These calculated values have been blurred a little, so none is exact

According to approximate HSE06, the 1NN complex of a vacancy on the Si sublattice with B substituting for Ge in SiGe, ordered as zinc blende (the real alloy is random) has a complex binding energy, B_Ge(-1) + v_Si(-1) → B_Ge–v_Si(-2) of -0.47 eV.
At the approximate HSE06 level, boron substituting for carbon next to tin substituting for carbon in C (Fd-3m) shows a complex binding energy for total charge 0 of 1.04 eV.
At the approximate HSE06 level, the O vacancy beside substitutional N on the O sublattice in bixbyite In2O3 shows an equilibrium binding energy at mid-gap of -0.02 eV.
At the approximate HSE06 level, interstitial C beside As in place of one Si atom in diamond cubic Si (Fd-3m) shows a E_B (neutral) of 0.21 eV.
According to approximate HSE06, Be on In's site next to C on P's site in zinc-blende InP has a neutral complex dissociation energy of 0.22 eV.
At the approximate HSE06 level, a Li_Zn substitution paired with Li at a Zn site in InGaZnO4 (P2/m) (an ordered alloy) (remark: the host may rearrange around Li_Zn–Li_Zn(+1); a lower state of Li_Zn–Li_Zn(+1) may be missing) shows a binding energy when E_F lies at the valence band's top of 0.29 eV.
According to approximate HSE06, Li on Zn's site next to a vacancy of O in wurtzite ZnO (remark: Li_Zn probably holds its hole too weakly here) has a binding energy for E_F pinned at mid-gap of 1.51 eV.
At the approximate HSE06 level, C on Si's site next to a vacancy of Si in β-Si3N4 (P63/m) (remark: C_Si–v_Si(+2) can rearrange into a lower defect; the host may rearrange around C_Si–v_Si(+2); C_Si–v_Si can rearrange into a lower defect; v_Si can rearrange into a lower defect) shows a binding energy of the pair in charge state +2 of 2.85 eV.
At the approximate HSE06 level, the La_Zr-H_i complex in Hf0.5Zr0.5O2 in hafnia's polar orthorhombic form, with Hf and Zr in alternate (001) planes shows a binding energy (positive if they attract) (La_Zr(-1) + H_i(-1) → La_Zr–H_i(-2)) of 0.49 eV.
At the approximate HSE06 level, a C interstitial paired with an O_i interstitial in 4H-SiC shows an energy gain upon C_i(-1) + O_i(0) → C_i–O_i(-1) of 2.33 eV.
According to approximate HSE06, F at an interstitial site as a nearest neighbour of the In_Hf substitutional defect in baddeleyite-type HfO2 (remark: In_Hf–F_i can rearrange into a lower defect; F_i can rearrange into a lower defect) has a fixed-charge binding energy for In_Hf(-1) + F_i(-1) → In_Hf–F_i(-2) of -0.09 eV.
According to approximate HSE06, the nearest-neighbour pair of substitutional N on the O site and the Ta_Zr substitutional defect in monoclinic ZrO2 has a fixed-charge binding energy for N_O(+4) + Ta_Zr(+1) → N_O–Ta_Zr(+5) of -0.57 eV.
At the approximate HSE06 level, C on S's site next to N on S's site in bulk 2H-MoS2 shows a Fermi-level-dependent binding energy at the valence band's top of 0.59 eV.
At the approximate HSE06 level, Cu replacing a Ga atom next to interstitial H in zinc-blende GaAs shows a reaction energy gain for Cu_Ga(-2) + H_i(+1) → Cu_Ga–H_i(-1) of 1.36 eV.
At the approximate HSE06 level, the O_F-Y_Ca complex in fluorite CaF2 shows a complex binding energy for total charge +1 of 0.27 eV.
According to approximate HSE06, Y at a Hf site paired with Y in place of one Hf atom in zircon-type HfSiO4 has a fixed-charge binding energy for Y_Hf(-1) + Y_Hf(-1) → Y_Hf–Y_Hf(-2) of -0.51 eV.
At the approximate HSE06 level, a complex of substitutional Sn on the Ga sublattice and Zn substituting for Ga in β-Ga2O3 shows a binding energy associated with Sn_Ga(+1) + Zn_Ga(-1) → Sn_Ga–Zn_Ga(0) of 0.62 eV.
At the approximate HSE06 level, a nearest-neighbor pair of a Si_B substitution and an arsenic atom occupying a boron site in zinc-blende BAs shows a binding energy associated with As_B(0) + Si_B(+1) + 2 e⁻ → As_B–Si_B(-1) of 0.49 eV.
According to approximate HSE06, a nearest-neighbor pair of a V_Sr vacancy and a V_O vacancy in tetragonal SrTiO3 (I4/mcm) (remark: sensitive to the host's soft mode; the perfect host can distort, which the reference lacks; the host may rearrange around v_Sr(0)) has a binding energy with pair and constituents neutral of 5.6 eV.
According to approximate HSE06, an In atom occupying a Ga site beside Ca in place of one Ga atom in wurtzite GaN has a binding energy (positive if they attract) (Fermi level at mid-gap) of -0.05 eV.
According to approximate HSE06, Al on Y's site next to N on O's site in cubic Y2O3 has a binding energy (positive if they attract) (Fermi level at the conduction band's bottom) of 0.52 eV.
At the approximate HSE06 level, the first-neighbour pair formed by one N atom in place of a host P atom and the P vacancy in zinc-blende GaP (remark: N_P–v_P can rearrange into a lower defect; v_P can rearrange into a lower defect) shows a fixed-charge binding energy (q = +3) of 0.01 eV.
According to approximate HSE06, substitutional Al on the Si site with interstitial F as its nearest neighbour in alpha-quartz SiO2 (P3221) (remark: Al_Si–F_i can rearrange into a lower defect; F_i can rearrange into a lower defect) has a binding energy evaluated at the conduction band's bottom of -1.05 eV.
According to approximate HSE06, the nearest-neighbour pair of a single Ca atom replacing La and one Mg atom in place of a host Al atom in rhombohedral LaAlO3 (remark: the host may rearrange around Ca_La–Mg_Al(+1)) has a binding energy of the complex formed via Ca_La(0) + Mg_Al(+1) → Ca_La–Mg_Al(+1) of 0.83 eV.